Sr₄Ti₃O₁₀ [Fmm2]; ML-r2SCAN; electronic polarisability: 30 Å³ per formula unit